Surrogate-model predictions

| crystal | method | remark | work of separation [J m⁻²] |
|---|---|---|---|
| NaCl-type HgPo (100) deposited on hexagonal WB2 (10-12) | estimated r²SCAN+rVV10 | - | 1.57 |
| tetragonal Ti5Te4 (100) deposited on cubic Laves phase NdMg2 (110) | estimated r²SCAN+rVV10 | - | 1.14 |
| tetragonal CuAu (110) deposited on cubic Y2O3 (110) | estimated r²SCAN+rVV10 | this method failed a lab check: work of separation | 1.13 |
| TaN (11-20) [P-6m2] deposited on cubic GeTe (110) | estimated r²SCAN+rVV10 | this method failed a lab check: work of separation | 1.86 |
| cubic Fe4N (111) deposited on cubic LaRh2 (111) | estimated r²SCAN+rVV10 | - | 3 |
| B2 YbIn (100) deposited on cubic ZnTe (100) | estimated r²SCAN+rVV10 | this method failed a lab check: work of separation | 1.57 |
| cubic ZrMo2 (110) deposited on hexagonal AlB2 (0001) | estimated r²SCAN+rVV10 | - | 4.62 |
| hexagonal YSi2 (11-20) deposited on hexagonal Tc (10-10) | estimated r²SCAN+rVV10 | - | 3.53 |
| hexagonal LiPd (10-10) deposited on face-centered cubic Al (110) | estimated r²SCAN+rVV10 | - | 4.07 |
| Ti-terminated Mn5Si3-type Ti5Si3 (10−11)/Ce (001) interface | estimated r²SCAN+rVV10 | this method has passed no lab check, and failed one on pairs that react | 2.91 |
| Fm-3m YSb(100) on P63/mmc V2AlC(0001) | estimated r²SCAN+rVV10 | - | 2.6 |
| Pbcn W2C(010) on Fm-3m K2S(111) | estimated r²SCAN+rVV10 | this method failed a lab check: work of separation | 1.14 |
| I4/mmm Pa(110) on Im-3m Nb(110) | estimated r²SCAN+rVV10 | - | 3.73 |
| niobium monoxide-type NbO (110)/Sr (001) interface | estimated r²SCAN+rVV10 | this method has passed no lab check, and failed one on pairs that react | 1.72 |
| tetragonal Sn (110) deposited on orthorhombic Ir2Si (010) | estimated r²SCAN+rVV10 | - | 2.65 |
| rhombohedral TlBiTe2 (0001) deposited on rhombohedral Bi2Te2Se (0001) | estimated r²SCAN+rVV10 | - | 0.31 |